ML-r²SCAN+rVV10 predicts that α-GaGeTe (0001) covered by monoclinic TaSb2 (20-1) (remark: this method failed a lab check) has an interface separation energy of 0.30 J/m^2. ML-r²SCAN+rVV10 gives ZnGa2O4 (001) covered by Hf (0001) (remark: this method failed a lab check) a work of interfacial separation per unit area of 2.99 J/m^2. ML-DFT-r2SCAN predicts that WPt2 (space group I4/mmm) has a mean linear CTE at 300 K of 7.6 ×10⁻⁶ K⁻¹. ML-DFT-r2SCAN gives Mg3PtS2(BS3)2 (space group C2/m, monoclinic) (at 300 K) a κ_L (isotopically pure) of 10.1 W/(m·K). ML-DFT-r2SCAN predicts that the (10-11) facet of YAl2 (space group P63/mmc, hexagonal) has a work function φ of 3.34 eV. ML-r²SCAN with HSE06 band edges gives YRh on 3C-SiC(110) (remark: this method failed a lab check) a Φ_Bn of 0.62 eV. ML-r²SCAN+rVV10 gives single-layer HfSe2 contacted by Ti (10-11) a rigid work of separation of 2.43 J/m^2. ML-r²SCAN+rVV10 gives a neutral S-site vacancy in CsSmTeS (space group R3m, rhombohedral) (S-rich) an E_f of 5.11 eV. ML-DFT-HSE06 gives amorphous Si49Li32Ta19 oxide (remark: a learned potential made the glass) an estimated band gap E_g including band-tail states of 5.10 eV. ML-r²SCAN with HSE06's shift predicts that amorphous Si0.55Y0.45O1.57N0.14 (remark: a learned potential made the glass; this method failed a lab check) has an estimated Tauc optical gap of 5.56 eV. ML-DFT-r2SCAN predicts that the (010) surface of Pm3Y3Nb2W2C12 (space group Pmc21) has a work function φ of 3.27 eV. ML-r²SCAN+rVV10 predicts that MoSi2 (001) covered by Ga (010) (remark: this method failed a lab check) has a work of interfacial separation per unit area of 2.23 J/m^2. ML-r²SCAN+rVV10 predicts that amorphous Si0.61Bi0.39O0.96N0.56 (remark: a learned potential made the glass) has an energy of formation ΔE_f of -1.77 eV atom⁻¹. ML-DFT-r2SCAN predicts that the (103) facet of Ni3ZrO5 (space group P4/mmm, tetragonal) has a surface energy σ of 1.13 J/m^2. ML-DFT-r2SCAN gives the (101) facet of SrCu2GaS4 (space group I-42m, tetragonal) a work function φ of 4.52 eV. ML-DFT-r2SCAN predicts that Nb13Ge3 (space group Fm-3, cubic) (remark: without LO-TO splitting) has a highest phonon wavenumber at q = 0 (without LO–TO splitting) of 263 1/cm. ML-r²SCAN+rVV10 predicts that amorphous SnO2–Ga2O3–ZnO (58.8 mol% SnO2, 17.6 mol% Ga2O3, 23.5 mol% ZnO) (remark: a learned potential made the glass) has a density ρ of 6.13 g/cm³. ML-DFT-r2SCAN predicts that Li3BaIn9 (space group C2/m, monoclinic) has an estimated band gap of 0.00 eV. ML-r²SCAN on a learned potential's paths predicts that Zn interstitial migration in TaZn12 (space group Im-3, cubic) (path: the easiest) has a migration barrier of 0.10 eV. ML-r²SCAN with HSE06 band edges predicts that a Sn substitutional on As in ZnGa4As4S (space group R3m, rhombohedral) (remark: further charges may be stable) has a (−/0) level relative to the valence band maximum of 0.23 eV. ML-DFT-HSE06 predicts that Sr2CoSbO6 (space group I4/mmm, tetragonal) has an estimated band gap of 2.87 eV. ML-DFT-r2SCAN predicts that a neutral Ag vacancy in AgZnAl2O4 (space group P-6m2) (Ag-rich) has an E_f of 0.11 eV. ML-DFT-r2SCAN gives Zn3Bi3AsN3O7 (space group P-1, triclinic) a hole eff. mass of 3.6 m_e. ML-DFT-r2SCAN gives Mg5Rh2Ru (space group I4/mmm, tetragonal) an estimated band gap of 0.00 eV. ML-DFT-r2SCAN predicts that the (0001) surface of RhTiSbO6 (space group P-31c) (from the bulk band edges) has an ionization potential (IP) of 6.94 eV. ML-r²SCAN+rVV10 with HSE06 band edges predicts that a Zr self-interstitial in Zr2SiSe6 (space group P-6m2, hexagonal) (remark: further charges may be stable) has a (0/+) level relative to the valence band maximum of 0.86 eV. ML-DFT-r2SCAN gives Ca3InGa (space group Cmcm) an estimated band gap of 0.00 eV. ML-r²SCAN+rVV10 with HSE06 band edges predicts that La2SiO5 (−101) covered by Ag (001) has a Φ_Bn of 2.81 eV. an ML model of a dielectric-dependent hybrid+SOC gives an YScO3/YInO3 heterostructure, pseudomorphic on NdScO3(001) (remark: this method failed a lab check) a CBO (YInO3 − YScO3) of -1.58 eV. ML-r²SCAN+rVV10 with HSE06 band edges predicts that a N substitutional on S in NbS3 (space group P-1, triclinic) (remark: further charges may be stable) has a (−/0) level relative to the valence band maximum of 0.94 eV. ML-r²SCAN+rVV10 predicts that amorphous Nb16Si18N29H37 (at.%, density 2.051 g/cm³) (remark: a learned potential made the glass) has a modulus of elasticity of 91 GPa. ML-r²SCAN+rVV10 gives amorphous Ge27Si5Te31Se37 (at.%) (remark: a learned potential made the glass) a density ρ of 4.64 g/cm³.